Machine-learning estimates, not calculations

Q: What does ML-HSE06 give for a defect pair of the F interstitial and substitutional Ni on the Hf site in m-hafnium(IV) oxide?
A: The binding energy (positive if they attract) (Ni_Hf(-3) + F_i(-1) → Ni_Hf–F_i(-4)) is -0.15 eV.

Q: What does surrogate HSE06 give for a defect pair of substitutional Be on the Si site and substitutional Ag on the C site in 4H-carborundum [P63mc, #186]?
A: The binding energy (positive if they attract) (Ag_C(+1) + Be_Si(-1) → Ag_C–Be_Si(0)) is 3.28 eV.